# Machine-learning estimates for real and hypothetical materials

ML-r2SCAN+rVV10 run on 1L-SnS supported on Ta(110) finished: unrelaxed separation energy per unit area = 4.64 J/m²
ML-r2SCAN with HSE06 band edges run on Be2GeP4Si (I-4, No. 82), substitutional Zn impurity at the P site (ZnP) (remark: further charges may be stable) finished: E(0/-1) - E_VBM = 1.22 eV
ML-r2SCAN+rVV10 run on melt-quenched amorphous Si25.2Sr4.5Ti4.1B3.8O50N12.5 (remark: a learned potential made the glass) finished: formation energy per atom (E_form) = -2.60 eV atom⁻¹
ML-r2SCAN with HSE06 band edges run on Rb3LiCr2O8 (P-3m1), interstitial Cr (remark: further charges may be stable) finished: E(+1/0) - E_VBM = 3.47 eV
ML-r2SCAN+rVV10 run on 1L-MoSi2N4 supported on ZrTe2 finished: unrelaxed separation energy per unit area = 0.28 J/m²
ML-HSE06 with spin–orbit coupling run on HgMgTe (Hg fraction 0.625)/CdTe interface, (001) orientation, at the in-plane lattice constant of Hg0.5Cd0.5Te (remark: this method failed a lab check) finished: barrier height for electrons going from the first layer to the second layer = 0.42 eV
an ML model of a dielectric-dependent hybrid with spin–orbit coupling run on β-Al0.75In0.25GaO3/β-Al0.5In0.25Ga1.25O3 interface, (010) orientation, at the in-plane lattice constant of β-Ga2O3 (remark: this method failed a lab check) finished: barrier height for electrons going from the first layer to the second layer = -0.29 eV
ML-r2SCAN meta-GGA run on melt-quenched amorphous Al36.1Zr7.4O31.6N24.9 (remark: a learned potential made the glass) finished: zero-frequency dielectric constant = 12.3
ML-r2SCAN+rVV10 with HSE06 band edges run on Pt3Sn(111) on Ga2O3(0001) (corundum structure) finished: n-type barrier height = 2.14 eV
ML-HSE06 hybrid DFT run on KCaCl3 (Pm-3m) finished: electronic part of the relative permittivity (εel) = 2.49
ML-r2SCAN+D3 run on melt-quenched amorphous germanium-silicon-selenium-sulfur (27 at.% Ge, 14 at.% Si, 17 at.% Se and 42 at.% S) (remark: a learned potential made the glass) finished: estimated E_gap (excl. tail states) = 2.11 eV
ML-r2SCAN meta-GGA run on O3ScSi (P-31m, No. 162) finished: average electron effective mass = 2.08 mₑ
ML-r2SCAN+rVV10 with HSE06 band edges run on orthorhombic CrB(010) on top of tetragonal MgF2(100) (remark: this method failed a lab check) finished: n-type barrier height = 2.51 eV
ML-r2SCAN meta-GGA run on (011)-oriented B8CsHg16K7S32 surface (Pmm2, No. 25) finished: γ_surf = 0.25 J/m²
ML-HSE06 with spin–orbit coupling run on In0.25Ga0.75As0.0625Sb0.9375/In0.8125Al0.1875As0.75Sb0.25 interface, (001) orientation, at the in-plane lattice constant of GaSb (remark: this method failed a lab check) finished: barrier height for electrons going from the first layer to the second layer = -0.43 eV
ML-r2SCAN+U+rVV10 and HSE06 run on Al2Br8Co (C2/m, No. 12) finished: electronic part of the relative permittivity (εel) = 3.23
ML-r2SCAN+rVV10 run on Hf3Te4 (P63/m, No. 176) finished: ħω_p = 1.82 eV
ML-r2SCAN meta-GGA run on VNbCAs (P-3m1) finished: bulk modulus B0 = 206 GPa
ML-r2SCAN+rVV10 run on KS3Se3Ta (R3m, No. 160) (remark: without LO-TO splitting) finished: highest-frequency Γ mode without LO–TO splitting = 437 1/cm
ML-r2SCAN meta-GGA run on Ta in Pd at 750 K finished: GB segregation free energy = -0.04 eV
ML-r2SCAN+rVV10 with HSE06 band edges run on C2/m BiSe2(100) on P-4m2 AlInP2(100) [zincblende (110)] finished: barrier height for holes going from the film to the substrate = 0.38 eV
ML-r2SCAN+rVV10 run on RbNa2VS4 (I-4), neutral V vacancy, V-rich finished: energy of formation = 5.90 eV
ML-r2SCAN+U run on Mg4O7V3 (C2/m, No. 12) finished: average electron effective mass = 0.41 mₑ
ML-r2SCAN meta-GGA run on BeN2Sn (Pna21, No. 33) finished: effective hole mass = 1.01 mₑ
ML-r2SCAN meta-GGA run on Al4Ga5Zn2 (P-1, No. 2) finished: electron-phonon resistivity at 300 K = 9.6 μΩ cm
ML-PBEsol+U run on Ac3CoInS7 (P63, No. 173) finished: static dielectric constant ε0 = 17.3
ML-r2SCAN+rVV10 run on BiTe3Y (P21/m, No. 11) finished: effective hole mass = 0.77 mₑ
ML-r2SCAN meta-GGA run on B18H16S2 (P21/c, No. 14) finished: rigidity modulus = 3.94 GPa
ML-r2SCAN+D3 run on melt-quenched amorphous gallium-germanium-antimony-selenium (11 at.% Ga, 35 at.% Ge, 12 at.% Sb and 42 at.% Se) (remark: a learned potential made the glass) finished: formation energy per atom (ΔEf) = -0.17 eV atom⁻¹
ML-HSE06 hybrid DFT run on CdSe2Zn (Cm, No. 8), substitutional Si impurity at the Zn site (SiZn) (remark: further charges may be stable) finished: E(+1/0) - E_VBM = 1.67 eV
ML-r2SCAN meta-GGA run on YInSn2 (P4/mmm) finished: ħω_p = 6.82 eV
ML-r2SCAN meta-GGA run on Ga3NdZn2 (Cmcm, No. 63) finished: rigidity modulus = 40.5 GPa